README: all listed values are machine-learned estimates of what the stated method would give and should not be cited as calculations or measurements. Some random noise has been added.

If ML-estimated HSE06 is used for one vanadium atom in an interstitial position and F at an interstitial site on neighbouring sites in SiGe (F-43m) (remark: all defects neutral), the resulting binding energy is about 1.3 eV.
For a system consisting of the Au-on-Ga substitution next to the O monovacancy in InGaZnO4, the ML-estimated HSE06 neutral binding energy (referenced to the two isolated neutral defects, positive if pairing is favoured) is 3.6 eV.
The entry for interstitial Nb with one Co atom in place of a host Si atom as its nearest neighbour in SiGe, ordered as zinc blende (the real alloy is random) records the ML-estimated HSE06 complex binding energy (sum of the two neutral formation energies minus that of the neutral pair) as 2.3 eV.
Estimated relaxed separation work (lower of the values for leaving the impurity on the film or on the substrate) for an overlayer of Ir(111) on In2O3(0001) (corundum structure) with 0.15 ML of Mn at the buried interface (remark: this method failed a lab check: a work of adhesion's change between two substrates) (ML-estimated r2SCAN+rVV10): about 2.6 J/m2.
When Fe at an interstitial site at the plane of contact between amorphous Mg0.8Al0.2O1.1 and Si(001) (remark: an idealized interface; a learned potential made the glass) is treated with ML-estimated r2SCAN, the segregation energy per atom (most stable interface position minus a position inside the semiconductor) is about -0.09 eV.
What does ML-estimated r2SCAN+rVV10 give for the relaxed work of separation (impurity left on the energetically preferred surface) of an overlayer of Ru(0001) on MoO2(100) (tugarinovite structure) with C at 0.69 monolayer coverage at the buried interface (remark: this method has passed no lab check, and failed one on pairs that react)? 1.44 J/m².
For reference, the ML-estimated HSE06 binding energy (neutral pair relative to its separate neutral parts, positive if bound) for Si (Fd-3m) containing the Ta_Si substitutional defect and the Y_Si substitutional defect as nearest neighbours is 3.9 eV.
